Learned estimates of DFT results for real and hypothetical materials

Calculations on I41/a SrMoO4(112) on Fm-3m BaSe(100) with ML-r2SCAN+rVV10 with HSE06 band edges yield a valence band step from the substrate to the film of -3.0 eV.
With ML-DFT (r2SCAN), we obtain for Hf12Sc16Ga3IrC14 [P-43m] a free-carrier plasma frequency of 1.6 eV.
Calculations on Mg12UCu3S16 [C2/c] with ML-DFT (r2SCAN) yield a CBM effective mass of 4 m_e.
With ML-HSE06 + spin-orbit coupling, we obtain for the junction between Al0.5In0.5As and AlSb0.4375As0.5625 (substrate: GaSb(001)) (remark: this method failed a lab check) a valence band step from the second layer to the first layer of -0.1 eV.